Machine-learning estimates, not calculations

1. β-Ga2O3 (C2/m), Ti(Ga)–Cl(i) complex: estimated HSE06 Eb (positive if bound) for Ti(Ga) (q = 0) + Cl(i) (q = 0) -> (Ti(Ga)–Cl(i)) (q = 0) 0.77 eV